## Au4Mg3Y (P4/mmm)
ML-r2SCAN meta-GGA results
solar absorptance of an opaque sample: 19.0 %

## Cs2F5Mo (C2/c)
ML-r2SCAN+U results
cell volume per atom: 21.1 Å³/atom